C12H8Cl2O9Sn2S2 in P-1, No. 2 was studied in ML-r²SCAN+rVV10, where its hole eff. mass equals 4.9 m_0. Within ML-r²SCAN+rVV10, C12H24Se4 in P2_1, No. 4 is found to have a hole eff. mass of 3.6 m_0. Within ML-r²SCAN+rVV10, averaged at 300 K, Sr3Ca2O5 in P-3m1, No. 164 is found to have an average hole effective mass of 1.78 m_0. Within ML-r²SCAN+U, La7Mn3Fe5As3O30 in P2_12_12_1, No. 19 is found to have a hole eff. mass of 5.9 m_0. Within ML-r²SCAN+rVV10, Ge10H8Cl2Cu2As2 in P2_1/c, No. 14 is found to have a hole eff. mass of 0.84 m_0. Within ML-r²SCAN, Fr2Rb3IO6 in C2/m, No. 12 is found to have a hole eff. mass of 7.9 m_0. Within ML-r²SCAN, CsPbPO4 in Pnma is found to have a hole eff. mass of 3.7 m_0. Within ML-r²SCAN, BaSnF4 in P4/nmm is found to have a hole eff. mass of 2.69 m_0. Within ML-r²SCAN, Ba2HgO3 in Pnma, No. 62 is found to have a hole eff. mass of 3.00 m_0. Within ML-r²SCAN, LiAg2NbO4 in I-4, No. 82 is found to have a hole eff. mass of 3.5 m_0. Within ML-r²SCAN+rVV10, C14H15N3O5Te2 in P1, No. 1 is found to have a hole eff. mass of 4.8 m_0. Within ML-r²SCAN, CuB2S4O16 in P-1, No. 2 is found to have a hole eff. mass of 21.0 m_0. Within ML-r²SCAN+rVV10, HfSnS4 in Cmc21 is found to have a hole eff. mass of 0.72 m_0. Within ML-r²SCAN+rVV10, C12H16N6O20Sr in P-1 is found to have a hole eff. mass of 14.5 m_0. Within ML-r²SCAN+U, CsAg2FeV2O8 in P-3, No. 147 is found to have a hole eff. mass of 6.3 m_0. Within ML-r²SCAN+rVV10, CsBePS4 in I4/mcm is found to have a hole eff. mass of 1.90 m_0. Within ML-r²SCAN+rVV10, Ba2CdTe2F2 in P-1, No. 2 is found to have a hole eff. mass of 0.94 m_0. Within ML-r²SCAN+rVV10, Ce2Tl9SnBr11Cl6 in C2/m, No. 12 is found to have a hole eff. mass of 29.7 m_0. Within ML-r²SCAN+rVV10, Na2PbUTe4 in P2/m, No. 10 is found to have a hole eff. mass of 1.15 m_0. RbLi2P in C2/m, No. 12 was studied in ML-r²SCAN, where its hole eff. mass equals 0.99 m_0. Tb3Zr2GeCl3O9 in C2/c, No. 15 was studied in ML-r²SCAN, without spin-orbit coupling, averaged at 300 K, over all directions, where its average hole effective mass equals 3.7 m_0. Within ML-r²SCAN, Nb2Co2InP in I-42d, No. 122 is found to have a hole eff. mass of 1.07 m_0. Na4U2TiPoO12 in Cm, No. 8 was studied in ML-r²SCAN, where its hole eff. mass equals 2.17 m_0. KCa2PuO6 in R3, No. 146 was studied in ML-r²SCAN+U, where its hole eff. mass equals 9.9 m_0.